Estimates from a network trained on simulations for known or invented materials:

ZnY2Se4 (space group P-42m, #111) was studied in ML-r2SCAN, where its formation energy from the elements equals -1.74 eV/atom. Within ML-r2SCAN, Ca7La8YIr8 (space group P-4m2, #115) is found to have a formation energy from the elements of -0.56 eV/atom. Within ML-r2SCAN, VCrHGe (space group F-43m, #216) is found to have a formation energy from the elements of -0.09 eV/atom. BaPt2As2 (space group C2/m) was studied in ML-r2SCAN, where its formation energy from the elements equals -0.86 eV/atom.